formula & symmetry & functional & result \\
\hline
Sr3YAg4 & Amm2 & ML-r2SCAN, quasi-harmonic to first order & direction-averaged linear expansion coefficient αL(300 K) computed with the r2SCAN functional 17.5 ppm/K \\
Rb3Ag3Bi2 & R-3m & ML-r2SCAN+rVV10, quasi-harmonic to first order & direction-averaged linear expansion coefficient αL(300 K) computed with the r2SCAN functional 25.4 ppm/K \\
La5TbWO12 & P2/c & ML-r2SCAN+U & average linear thermal expansivity at room temperature 8.2 ppm/K \\
AgBe2BTe4 & I-42m & ML-r2SCAN+rVV10, quasi-harmonic to first order & direction-averaged linear expansion coefficient αL(300 K) computed with the r2SCAN functional 8.6 ppm/K \\
Sm2GeO5 & P21/c & ML-r²SCAN & average linear thermal expansivity at room temperature 6.9 ppm/K \\
Ga2TiO5 & Cmcm & ML-r²SCAN & average linear thermal expansivity at room temperature 7.7 ppm/K \\
TiCrSi & Pnma & ML-r2SCAN, quasi-harmonic to first order & direction-averaged linear expansion coefficient αL(300 K) computed with the r2SCAN functional 8.5 ppm/K \\
CoPd2Au2 & I4/mmm & ML-r²SCAN & average linear thermal expansivity at room temperature 15.0 ppm/K \\
DyCu2Si2Sb6Au4 & Cm & ML-r²SCAN & average linear thermal expansivity at room temperature 12.6 ppm/K \\
Sr2AlTaO6 & Fm-3m & ML-r²SCAN & average linear thermal expansivity at room temperature 7.9 ppm/K \\
Hf2Te3 & Cc & ML-r2SCAN, quasi-harmonic to first order & direction-averaged linear expansion coefficient αL(300 K) computed with the r2SCAN functional 11.1 ppm/K \\
HfB2O5 & P21/c & ML-r2SCAN, quasi-harmonic to first order & direction-averaged linear expansion coefficient αL(300 K) computed with the r2SCAN functional 4.2 ppm/K \\